Estimates from a network trained on simulations.

We ran ML-PBEsol+U on WV$_7$Ca$_{12}$O$_{32}$ (No. 1) and found that its electronic permittivity is 3.95.
We ran ML-r2SCAN+rVV10 on RbSbS2 (C2/c) and found that its formation energy is -0.87 eV per atom.
When W3Sr on amorphous Al2O3 with 2 O/nm² between them is calculated with ML-r2SCAN (remark: a learned potential made the glass), the unrelaxed work of separation is 2.18 J/m².
When Ga$_2$AgIn (No. 62) is calculated with ML-r2SCAN, the plasma frequency is 5.60 eV.
When Sc$_{21}$Si$_6$V$_6$O$_{22}$ (No. 166) is calculated with ML-r2SCAN, the shear modulus is 95 GPa.
When MgGe$_5$As$_4$ (No. 76) is calculated with ML-r2SCAN+rVV10, the estimated band gap is 0.69 eV.
We ran ML-r2SCAN+rVV10 on HgTlCsS$_2$ (No. 13) and found that its shear modulus is 7.4 GPa.
When VRh$_2$Sr$_2$(20-1) (No. 15) is calculated with ML-r2SCAN, the work function is 2.58 eV.
When the (021) surface of Cr2Sn3 (Cmce) is calculated with ML-r2SCAN, the work function is 4.29 eV.
When W(110) in contact with PbO(001) is calculated with ML-r2SCAN+rVV10 with HSE06 band edges, the electron barrier is 0.64 eV.
We ran ML-r2SCAN+rVV10 on CuAu(101) in contact with Nb-ended Nb$_2$AlC(0001) (remark: this method failed a lab check) and found that its work of separation is 4.12 J/m².
We ran ML-r2SCAN+rVV10 on Ca(001) on Sr-ended SrHfO3(101) (orthorhombic perovskite structure) (remark: this method failed a lab check) and found that its work of separation is 0.96 J/m².
When an amorphous SiO$_2$/HfO$_2$ stack with an oxide layer whose cations are 50% barium and 50% titanium is calculated with ML-r2SCAN (remark: a learned potential made the glass; this method failed a lab check; the HfO2 is largely crystalline), the threshold shift is -0.776 V.
When In$_3$Co$_9$Sc$_4$ (No. 221) is calculated with ML-r2SCAN, the plasma frequency is 2.42 eV.
We ran ML-r2SCAN on PtFe$_6$MnTiHf$_3$ (No. 99) and found that its plasma frequency is 3.28 eV.
When PAsSe2S (P21/c) is calculated with ML-r2SCAN+rVV10, the bulk modulus is 16.1 GPa.